Surrogate-model predictions

[ML-predicted r²SCAN+rVV10] fcc copper(111) on rhombohedral bismuth(01-12): separation work = 1.74 J m⁻²
[ML-predicted r²SCAN+rVV10] P2/c InTaO4(110) on Cmcm NaAlF4(010): separation work = 0.96 J m⁻²
[ML-predicted r²SCAN+rVV10] defect chalcopyrite zinc indium selenide (001) on chalcopyrite magnesium germanium arsenide (100): separation work = 1.62 J m⁻²
[ML-predicted r²SCAN+rVV10] cubic AuZn(100) on hexagonal holmium(0001): separation work = 3.34 J m⁻²
[ML-predicted r²SCAN+rVV10] P3221 SiO2(01-11) on Fm-3m Rb2O(111): separation work = 0.84 J m⁻²
[ML-predicted r²SCAN+rVV10] C15 HfMo2(111) on cubic tin telluride (111) (remark: this method failed a lab check: work of separation): separation work = 2.72 J m⁻²
[ML-predicted r²SCAN+rVV10] orthorhombic scandium monogermanide (001) on cubic lead selenide (110) (remark: this method failed a lab check: work of separation): separation work = 1.03 J m⁻²
[ML-predicted r²SCAN+rVV10] cubic titanium carbide (100) on loellingite iron diarsenide (101) (remark: this method failed a lab check: work of separation): separation work = 2.3 J m⁻²
[ML-predicted r²SCAN+rVV10] fcc palladium(100) on trigonal silver subfluoride (10-10): separation work = 1.85 J m⁻²
[ML-predicted r²SCAN+rVV10] β-TeO3(0001) on tetragonal manganese(II) fluoride (100): separation work = 0.91 J m⁻²
[ML-predicted r²SCAN+rVV10] fcc thorium(111) on orthorhombic platinum digermanide (010): separation work = 2.73 J m⁻²
[ML-predicted r²SCAN+rVV10] P-31c Ti3O(10-11) on Pnma NiGe(001): separation work = 3.85 J m⁻²
[ML-predicted r²SCAN+rVV10] hexagonal palladium silicide (10-10) on cubic TmMg(100): separation work = 3.53 J m⁻²
[ML-predicted r²SCAN+rVV10] Mg(0001) on Mo-ended Mo3Si(001) (A15 structure) (remark: this method has passed no lab check, and failed one on pairs that react): ideal work of separation (W_sep) = 2.23 J m⁻²
[ML-predicted r²SCAN+rVV10] P-6m2 NbN(10-10) on I4/mmm MoSi2(110): separation work = 2.11 J m⁻²
[ML-predicted r²SCAN+rVV10] Pnma Cr3C2(001) on Fm-3m Au(100): separation work = 3.34 J m⁻²
[ML-predicted r²SCAN+rVV10] monoclinic protactinium oxytribromide (10-1) on trigonal lanthanum oxysulfide (01-11): separation work = 0.38 J m⁻²
[ML-predicted r²SCAN+rVV10] fcc aluminum(110) on cubic sodium bromide (110) (remark: this method failed a lab check: work of separation): separation work = 0.32 J m⁻²
[ML-predicted r²SCAN+rVV10] cubic calcium(111) on rhombohedral RbTmO2(10-11) (remark: this method failed a lab check: work of separation): separation work = 0.96 J m⁻²
[ML-predicted r²SCAN+rVV10] film of strontium(001) on barium sulfate (100) (remark: this method failed a lab check: a work of adhesion's change between two substrates): ideal work of separation (W_sep) = 0.9 J m⁻²
[ML-predicted r²SCAN+rVV10] R-3m BaNiF6(10-10) on P42/mmc PtS(001): separation work = 0.65 J m⁻²
[ML-predicted r²SCAN+rVV10] hexagonal tungsten mononitride (10-10) on β-ThCl4(001) (remark: this method failed a lab check: work of separation): separation work = 0.33 J m⁻²
[ML-predicted r²SCAN+rVV10] oP10-CrB4(101) on cubic TiRu(100): separation work = 4.15 J m⁻²
[ML-predicted r²SCAN+rVV10] hexagonal Zr5Ge3(10-10) on orthorhombic strontium bismuth tantalate (100) (remark: this method failed a lab check: work of separation): separation work = 3.83 J m⁻²
[ML-predicted r²SCAN+rVV10] orthorhombic Y3TaO7(010) on orthorhombic Sr3GeO(010): separation work = 1.57 J m⁻²
[ML-predicted r²SCAN+rVV10] R-3c Al2O3(01-12) on P63mc PbI2(0001): separation work = 0.27 J m⁻²
[ML-predicted r²SCAN+rVV10] hexagonal YCuO2(10-10) on chalcopyrite CaGeN2(110): separation work = 1.52 J m⁻²
[ML-predicted r²SCAN+rVV10] monoclinic Ni3Sn4(001) on hexagonal magnesium(10-10): separation work = 1.65 J m⁻²
[ML-predicted r²SCAN+rVV10] rhombohedral Ti8C5(01-15) on cubic copper(I) iodide (110) (remark: this method failed a lab check: work of separation): separation work = 1.48 J m⁻²
[ML-predicted r²SCAN+rVV10] monoclinic Ni3Sn4(20-1) on anti-Ruddlesden-Popper Ca4P2O(101) (remark: this method failed a lab check: work of separation): separation work = 1.22 J m⁻²
[ML-predicted r²SCAN+rVV10] rutile iridium oxide (100) on half-Heusler lithium zinc phosphide (110) (remark: this method failed a lab check: work of separation): separation work = 2.05 J m⁻²
[ML-predicted r²SCAN+rVV10] tetragonal Hf3Te2(001) on marcasite-type copper diselenide (010): separation work = 0.37 J m⁻²